Cl1 O2 Zr8 [P$\bar{3}$m1] by ML-r²SCAN => interband ε2 (3 eV) 14.0